Estimates, from a fitted model

# ML-estimated band gap [eV]; ML-estimated formation enthalpy [eV/atom]; ML-estimated incompressibility [GPa]
Cs<sub>2</sub>AgBiBr<sub>5.71</sub>I<sub>0.29</sub> = 2.18 -1.2 23.0
Lu<sub>0.6</sub>Er<sub>0.4</sub>VO<sub>4</sub> = 3.64 -3.1 141
Na<sub>0.3</sub>Tl<sub>0.7</sub>AsSe<sub>2</sub> (No. 9) = 1.51 -0.34 21.8
BaCaO6SrW = 3.57 -3.0 117
SrB<sub>2</sub>O<sub>3</sub>F<sub>2</sub> = 8.44 -3.3 80
YPbS<sub>2</sub>Br = 2.15 -1.6 37.4
Ba<sub>3</sub>Gd<sub>2</sub>As<sub>4</sub>S<sub>16</sub> = 2.57 -1.2 32.3
Ba<sub>3</sub>Mo<sub>2</sub>O<sub>9</sub> = 3.44 -2.8 66
CaH18Zr0.2C3.8S8Cl4O4 (P21/c) = 3.47 -0.59 10.8
Na<sub>2</sub>CdSnSe<sub>4</sub> (No. 82) = 1.96 -0.8 24.4
Li<sub>6</sub>Ga<sub>6</sub>NiSn<sub>3</sub>S<sub>19</sub> = 2.48 -1.0 36.3
Cu<sub>2</sub>Zn<sub>0.9</sub>Cd<sub>0.1</sub>SnS<sub>4</sub> = 1.50 -0.59 70
YAgZnP<sub>2</sub> = 0.93 -0.8 76
ZnAl<sub>0.31</sub>Ga<sub>1.69</sub>O<sub>4</sub> = 4.77 -2.3 197
LiVZnS<sub>4</sub> = 1.62 -1.0 31.1
Ge<sub>0.5</sub>Sn<sub>0.5</sub>Bi<sub>2</sub>Se<sub>4</sub> = 0.43 -0.36 44.0